Surrogate-model predictions

monoclinic ZrO$_{2}$(11$\bar{1}$) grown on InTaO$_{4}$(010)
functional: estimated r²SCAN+rVV10
work of separation per unit area: 1 J/m²

Ti$_{3}$SiC$_{2}$(0001) grown on Ag$_{3}$Sn(100)
functional: estimated r²SCAN+rVV10
work of separation per unit area: 3.6 J/m²

Nb$_{6}$C$_{5}$(11$\bar{1}$) grown on Hf(10$\bar{1}$1)
functional: estimated r²SCAN+rVV10
work of separation per unit area: 4.9 J/m²

CaZnF$_{4}$(101) grown on PbTi$_{3}$O$_{7}$(001)
functional: estimated r²SCAN+rVV10
work of separation per unit area: 0.9 J/m²

Li$_{2}$AgSb(110) grown on Ga$_{2}$AsP(100) [zincblende (110)]
functional: estimated r²SCAN+rVV10
work of separation per unit area: 0.9 J/m²

Nb$_{4}$N$_{5}$(100) grown on PrOCl(001)
functional: estimated r²SCAN+rVV10
remark: this method failed a lab check: work of separation
work of separation per unit area: 0.6 J/m²

ScSe(100) grown on CaCN$_{2}$(01$\bar{1}$2)
functional: estimated r²SCAN+rVV10
remark: this method failed a lab check: work of separation
work of separation per unit area: 0.8 J/m²

AlGaN$_{2}$(010) [wurtzite (10-10)] grown on BaI$_{2}$(001)
functional: estimated r²SCAN+rVV10
work of separation per unit area: 0.7 J/m²